These calculated values have been blurred a little, so none is exact

Compound; Case; Functional; Binding energy (positive if they attract) (N_O(+2) + Li_i(+1) → N_O–Li_i(+3)) [eV]
monoclinic HfO2; N-on-O substitution and the Li interstitial side by side; approximate HSE06; -0.09